Estimates, from a fitted model

Columns: ML-estimated lattice parameter c [angstroms]; ML-estimated atomic volume [Å³]; ML-estimated Young modulus [GPa]; ML-estimated highest phonon frequency ω_max [cm⁻¹]
tetragonal RbNa2PS4 (I-42m, No. 121): 8.21 24.9 25.5 572
tetragonal CaAu4P2 (P42/mnm, No. 136): 8.88 18.69 66 307
NdCsI2O7 (P4/mmm): 9.00 18.33 49.4 787
tetragonal KNb2S2 (I4/mmm, No. 139): 13.06 20.4 96 386
hexagonal Ta5Ga4 (P63/mcm, No. 193): 6.11 16.37 260 325
hexagonal TmB2V3 (P6/mmm, No. 191): 5.07 12.68 282 609
hexagonal Si2.416B0.1184Al0.4736Ti4.992 (P63/mcm, No. 193): 5.44 15.53 232 488
tetragonal NdCo1.63Ta0.08As2 (I4/mmm, No. 139): 10.45 17.14 142 274
rhombohedral EuFeN2 (R-3c, No. 167): 9.69 13.15 171 673
tetragonal TlAuCl6 (P41212, No. 92): 11.00 27.7 15.6 375
hexagonal Nb2RuNi3 (P63/mmc, No. 194): 7.72 13.42 280 326
tetragonal Lu0.38Gd0.62VO4 (I41/amd, No. 141): 6.25 13.47 130 899
tetragonal CsI5Sn2 (I4/mcm, No. 140): 15.87 41.6 17.4 133
tetragonal CaPt2Ge2 (I4/mmm, No. 139): 11.06 18.47 69 240
rhombohedral Ho2Al6Ge4Au (R-3m, No. 166): 33.44 20.1 105 355
trigonal SrGaGeH (P3m1, No. 156): 4.442 19.58 90 1145